Estimates, from a fitted model

Each compound, then its ML-estimated band gap [eV]
Cd₂Al₁₀S₁₇, 3.8
SrO₃, 3.7
LaLiK₂Cl₆, 6.9
Mn₀.₉₆Zn₀.₀₄TeSe₃, 1.2
Mn₁.₈₅Ba₀.₁₅Sb₂O₇, 2.6
Cs₂Na₀.₉₈Li₀.₀₂GdBr₆, 4.8
Na4Hf3Se14, 1.8
AsAgH2O3, 3.6
In₇RbS₁₁ (No. 64), 2.2
MgSiAg₂S₄, 3.3
Cd₀.₉₈Be₀.₀₂Te (No. 216), 1.6
Na₁.₅₇₆Ag₀.₃₉₄Zn₀.₉₈Sn₀.₀₉Si₀.₉₃S₄, 3.1
HgTbKSe₃, 2.3
InCu0.95Ag0.05S2, 1.5
Rb₂Ga₂P₁.₇As₀.₃S₉, 3.1
Pb0.93Sr0.07Se, 0.33